Al3Sc(111) on ZnTiO3(10−14) (ilmenite structure); ML-r2SCAN+rVV10 with HSE06 band edges; electron barrier 0.9 eV
CaBi₂Te₄ [P3m1], (011̄1) face, from the bulk band edges; ML-r2SCAN+rVV10; ionization potential 5.0 eV
LaNiGa [Pnma], Ga–Ni antisite pair, charge: 0; ML-r2SCAN; energy to exchange two nearby atoms 0.8 eV
SrPd₄Au₈ [I4/mmm]; ML-r2SCAN; plasma frequency 4.7 eV
Na₅Hf₂AlH₁₂F₄ [C2/c]; ML-HSE06; estimated band gap 4.2 eV
BaAu₃GaS₄ [I4/m]; ML-r2SCAN; electronic permittivity by r2SCAN 6.4
Lu₅Ge₂ [C2/c], (110) face; ML-r2SCAN; work function 3.2 eV
KBeAlAs₂ [I4̄m2]; ML-r2SCAN+rVV10; shear modulus 27 GPa
Li₆BrCl₅ [P4₂/m]; ML-r2SCAN+D4; static dielectric constant 11
S₇₇Si₁₃Te₁₀ glass; ML-r2SCAN+rVV10 (remark: a learned potential made the glass); Young's modulus 12 GPa
K₃Sc₂SbTe₆ [C2/m], Sc_K; ML-r2SCAN with HSE06 band edges (remark: further charges may be stable); transition level above valence band (+1/0) 1.5 eV
ZnMn electrode on a-HfSiO₄, with 4.5 interfacial O atoms per nm²; ML-r2SCAN (remark: a learned potential made the glass; this method failed a lab check); effective work function 4.7 eV
ScIrGa [P6̄2m], (213̄0) face; ML-r2SCAN; work function 3.8 eV
cubic LaTe(100) on a rhombohedral RbErS₂(101̄4) substrate; ML-r2SCAN+rVV10 with HSE06 band edges (remark: this method failed a lab check; 4f levels left out); electron barrier 0.3 eV
BiSbTeSe₂ [R3m]; ML-r2SCAN; static dielectric constant 94
Mg₃Mn₃B₄Pb₄S₁₆ [P2₁/m]; ML-r2SCAN; estimated band gap 1.5 eV